Learned estimates of DFT results for real and hypothetical materials (not simulated directly):

With ML-r2SCAN+rVV10, we obtain for MgSiS2 (space group C2/c) a hole mass of 0.5 m0. With ML-r2SCAN+U+rVV10, we obtain for BaLaFeMoO6 (space group P21/m) a hole mass of 2.7 m0. Calculations on LiTi2(AsO4)3 (space group P21/c) with ML-r2SCAN yield a hole mass of 5 m0. With ML-r2SCAN, we obtain for ScIn3Ge4B4O20 (space group P1) a hole mass of 7 m0. With ML-r2SCAN, we obtain for ordered Mg0.25Cd0.25Zn0.5S (space group I-42m) a hole mass of 1.0 m0. With ML-r2SCAN+rVV10, we obtain for Tl2K2OCl2 (space group C222) a hole mass of 1.4 m0. With ML-r2SCAN, we obtain for Ca16Sb4AsP3O4 (space group I4mm) a hole mass of 0.5 m0. With ML-r2SCAN, we obtain for SrCeMgTiMnO7 (space group P-1) a hole mass of 7 m0. With ML-r2SCAN+U, we obtain for CsYMnF5 (space group P21/c) a hole mass of 16 m0. Calculations on SrMg2Mn3O9 (space group R-3m) with ML-HSE06 yield a hole mass of 2.5 m0. With ML-r2SCAN+rVV10, we obtain for Cs2Sr2Ge5Te4P2Se9 (space group P21/m) a hole mass of 1.2 m0. Calculations on Na2CsTlF6 (space group C2/m) with ML-r2SCAN yield a hole mass of 9 m0. With ML-r2SCAN, we obtain for La2PtMoO8 (space group I-4) a hole mass of 6 m0. With ML-r2SCAN+rVV10, we obtain for Cs2BaGa2Te2I6 (space group R-3) a hole mass of 2.6 m0. Calculations on KCa3TiTlWO9 (space group Pna21) (carriers: holes) with ML-HSE06 with spin-orbit coupling where it matters, averaged at 300 K, over all directions yield a direction-averaged hole mass from HSE06 of 2.7 m0. Calculations on Sr2YbTaO6 (space group P21/c) with ML-r2SCAN yield a hole mass of 7 m0.